MoTcBr7 [I4mm]; ML-r²SCAN+rVV10 (remark: without LO-TO splitting); highest phonon wavenumber at q = 0 (without LO–TO splitting): 293 cm^-1
Ga2Po3 [Imm2]; ML-r²SCAN+rVV10; estimated energy band gap: 0.00 eV
ZnAgYSe3 [P21/m], at 300 K; ML-r²SCAN+rVV10; κ_lat without phonon-isotope scattering: 0.94 W/mK
RbIn2 [Pm-3m], (111) surface; ML-DFT (r2SCAN); work function Φ: 2.52 eV
Ag2FeCa2 [C2/m]; ML-DFT (r2SCAN); incompressibility: 45.7 GPa
amorphous Si54Hf31Y15 oxynitride with 7% N; ML-DFT (r2SCAN) (remark: a learned potential made the glass); static dielectric constant: 9.8
Ir3Sn2Ag3P6 [I-43m], V(Sn); ML-hybrid DFT (HSE06) (remark: further charges may be stable); E(0/-) - E_VBM: 0.01 eV
NbZrB3 [Cmcm]; ML-r²SCAN, from the Fermi surface; ⟨ħω_p⟩: 4.03 eV